Estimates, from a fitted model

Take the ML-estimated coefficient of thermal conductivity of AlBr to be 1.27 W/(m K).
The ML-estimated thermal conductivity of GaAs3O9 is close to 11.2 W/(m K).
Quick answer: orthorhombic chromium arsenide (CrAs2) (Pnnm) has a room-temperature ML-estimated thermal conductivity of 6.6 W m⁻¹ K⁻¹.
CrSiO3's ML-estimated thermal conductivity is 5.6 W/(m K).
La0.01Yb0.99PO4; ML-estimated thermal conductivity k; 0.065 W/(cm K)
As for calcium strontium fluoride (Ca0.14Sr0.86F2), its ML-estimated coefficient of thermal conductivity is 3.42 W/m·K.